Calculated results with some random noise added

{"formula": "monoclinic ZrO2", "case": "first-neighbour pair formed by one Si atom in place of a host Zr atom and H at an interstitial site", "xc": "approximate HSE06", "equilibrium binding energy at the host's own trapped hole's level [eV]": 0.21}